Machine-learning estimates, not calculations

{"compound": "α-aluminum(III) oxide", "space_group": "R-3c", "system": "carbon–copper complex (C_i–Cu_i)", "method": "estimated HSE06", "binding energy of the complex for C_i^0 + Cu_i^+1 ⇌ (C_i-Cu_i)^+1 (positive if bound) [eV]": 1.05}
{"compound": "hexagonal lanthanum sesquioxide", "system": "carbon–nickel complex (C_La–Ni_i)", "method": "surrogate HSE06", "binding energy of the complex for C_La^+1 + Ni_i^+3 ⇌ (C_La-Ni_i)^+4 (positive if bound) [eV]": 1.07}
{"compound": "monoclinic hafnium(IV) oxide", "space_group": "P21/c", "system": "magnesium–manganese complex (Mg_Hf–Mn_i)", "method": "ML-HSE06", "binding energy of the complex for Mg_Hf^-2 + Mn_i^0 ⇌ (Mg_Hf-Mn_i)^-2 (positive if bound) [eV]": 0.63}
{"compound": "indium gallium zinc oxide", "space_group": "P2/m", "system": "arsenic–magnesium complex (AsZn–MgZn), chemically ordered alloy", "method": "ML-estimated HSE06", "binding energy of the complex for neutral defects (positive if bound) [eV]": 0.06}